{"compound": "monoclinic Na4Ga4PbAu4S6", "space_group": "No. 7", "method": "ML-r2SCAN and r2SCAN+rVV10", "electronic permittivity": 7.9}
{"compound": "monoclinic Mn2(AsO4)F", "space_group": "No. 15", "method": "ML-r2SCAN+U and HSE06", "electronic permittivity": 3.1}
{"compound": "monoclinic CaMg(O2)2", "space_group": "No. 14", "method": "ML-DFT (r2SCAN)", "electronic permittivity": 3.0}
{"compound": "trigonal bismuth oxytelluride", "space_group": "No. 164", "method": "ML-DFT (r2SCAN)", "electronic permittivity": 14}
{"compound": "LaBiHf2O7", "space_group": "Cc", "method": "ML-r2SCAN and HSE06", "electronic permittivity": 4.6}
{"compound": "Zn2MoO5", "space_group": "Pna21", "method": "ML-hybrid DFT (HSE06)", "electronic permittivity": 3.8}
{"compound": "triclinic C16H15N5O", "space_group": "No. 2", "method": "ML-hybrid DFT (HSE06)", "electronic permittivity": 3.0}
{"compound": "hexagonal Hg3SbSe4Br", "space_group": "No. 186", "method": "ML-r2SCAN and r2SCAN+rVV10", "electronic permittivity": 7.9}
{"compound": "Mg3VSe4", "space_group": "P2", "method": "ML-hybrid DFT (HSE06)", "electronic permittivity": 5.2}
{"compound": "Sr2Co(PO4)2", "space_group": "P21/c", "method": "ML-PBEsol+U", "electronic permittivity": 3.0}
{"compound": "trigonal BaMg2P2", "space_group": "No. 164", "method": "ML-DFT (r2SCAN)", "electronic permittivity by r2SCAN": 7.3}
{"compound": "monoclinic Sr2PdIrO6", "space_group": "No. 12", "method": "ML-DFT (r2SCAN)", "electronic permittivity by r2SCAN": 9}
{"compound": "tetragonal AgCd2AlTe4", "space_group": "No. 82", "method": "ML-DFT (r2SCAN)", "electronic permittivity by r2SCAN": 7.6}
{"compound": "Lu2MgNiO6", "space_group": "P42/nmc", "method": "ML-r2SCAN+rVV10 and HSE06", "electronic permittivity": 5.7}
{"compound": "double perovskite NaGdMgWO6", "method": "ML-hybrid DFT (HSE06)", "electronic permittivity": 3.9}
{"compound": "orthorhombic LiSi2N3", "space_group": "No. 36", "method": "ML-r2SCANh", "electronic permittivity": 3.9}